# Predictions of a model fitted to DFT for known or invented materials

Q: What does ML-r2SCAN give for a dilute Cr solute in face-centered cubic rhodium?
A: The solution energy E_sol (elemental solute reference) is -0.6 eV.

Task: estimate the ML-r2SCAN+rVV10 result for monoclinic TiS3(001) on a cubic SrN2O6(100) substrate (remark: this method failed a lab check).
Answer: work of separation per unit area 0.2 J m-2

Q: What does ML-r2SCAN+rVV10 give for Po2Zr [No. 164]?
A: The shear modulus μ is 17 GPa.

Task: estimate the ML-r2SCAN+rVV10 with HSE06 band edges result for S vacancy in Cs10Ge4MoS16 [Cm] (in the growth that favours it most) (remark: further charges may be stable).
Answer: midgap formation energy 0.7 eV

Q: What does ML-r2SCAN give for a dilute Pt solute in fcc aluminum?
A: The solution energy E_sol (elemental solute reference) is -2.1 eV.

Task: estimate the ML-r2SCAN+rVV10 result for the (0 1 0) P4Sc3Th surface [No. 65].
Answer: surface energy per unit area 1.0 J m-2

Q: What does ML-DD-RSH-CAM give for Na on Mg's site in MgGa2O4 [Imma] (remark: further charges may be stable)?
A: The transition level ε(0/-) measured from the VBM is 2.3 eV.

Task: estimate the ML model of a learned potential result for a-Sr0.47Si0.27Ta0.26O0.88N0.52.
Answer: mass density 5.1 g/cc

Q: What does ML-r2SCANh give for Ba12Mg18O6PoSe3 [No. 14]?
A: The E_f is -1.3 eV per atom.

Task: estimate the ML-r2SCAN result for a neutral vacancy on the iron sublattice (V_Fe) in Fe7W [No. 187] (under iron-rich conditions).
Answer: formation energy 1.8 eV

Q: What does ML-r2SCAN give for AuNiPd [No. 44]?
A: The E_f is 0.0 eV per atom.

Task: estimate the ML-HSE06 result for the (0001) surface of TaInSO3 [P-3] (from the bulk band edges).
Answer: IP 7.3 eV

Task: estimate the ML-r2SCAN+rVV10 result for the (201) surface of Pa2S [Pnma].
Answer: vacuum work function 3.3 eV

Task: estimate the ML-r2SCAN result for LaOs2Zn2B [P4/mmm].
Answer: bulk modulus B 157 GPa

Task: estimate the ML-r2SCAN result for a dilute Mg solute in bcc niobium.
Answer: solution energy E_sol (elemental solute reference) 0.7 eV

Task: estimate the ML-r2SCAN+rVV10 result for Au6Bi2Sn [No. 12].
Answer: predicted bandgap 0.0 eV

Task: estimate the ML-r2SCAN result for AlC16Si14V [No. 156].
Answer: electron effective mass m* 0.7 mₑ

Task: estimate the ML-r2SCAN+rVV10 result for amorphous Sn61Si39 oxide (remark: a learned potential made the glass).
Answer: mass density 4.7 g/cc

Task: estimate the ML-r2SCAN result for the (0 0 1) Ag2CoMg6 surface [No. 115].
Answer: surface energy per unit area 0.9 J m-2

Q: What does ML-r2SCAN give for CaMn4Zn4 [P2/c]?
A: The plasma frequency ω_p is 2.1 eV.

Q: What does ML-r2SCAN+rVV10 with HSE06 band edges give for W(110) on BaSO4(100) (baryte structure)?
A: The Schottky barrier to the conduction band is 3.1 eV.

Task: estimate the ML-r2SCAN+U result for MnO4Tl3 [No. 31] (remark: without LO-TO splitting).
Answer: top zone-centre optical mode 716 cm⁻¹

Task: estimate the ML-HSE06 + spin-orbit coupling result for the InAs1−xSbx (x = 0.0625)/In0.4375Al0.5625As0.875Sb0.125 heterojunction, strained to InP (001) (remark: this method failed a lab check).
Answer: conduction band lineup (In0.4375Al0.5625As0.875Sb0.125 measured from InAs0.9375Sb0.0625) 0.8 eV

Task: estimate the ML-r2SCAN with HSE06 band edges result for NbS on N-terminated diamond(110) (remark: this method failed a lab check).
Answer: Schottky barrier to the conduction band 2.6 eV